Machine-learning estimates, not calculations

monoclinic hafnium dioxide (P21/c, monoclinic), Cu replacing Hf paired with Li replacing Hf (Cu_Hf–Li_Hf) | ML-HSE06 | complex binding energy (Cu_Hf⁻ + Li_Hf⁰ → (Cu_Hf–Li_Hf)⁻, positive means attraction): 1.25 eV
h-boron nitride, B on the N site paired with F at an interstitial site (B_N–F_i) | ML-HSE06 | complex binding energy (B_N⁺ + F_i⁺ + h⁺ → (B_N–F_i)³⁺, positive means attraction): 2.81 eV
diamond cubic Si (Fd-3m), Ge on Si's site next to interstitial K | ML-predicted HSE06 | complex binding energy (neutral pair from neutral constituents, positive means attraction): 0.05 eV
4H-SiC (P63mc), Te on Si's site next to interstitial O | ML-estimated HSE06 | complex binding energy (Te_Si⁰ + O_i⁰ → (Te_Si–O_i)⁰, positive means attraction): 1.9 eV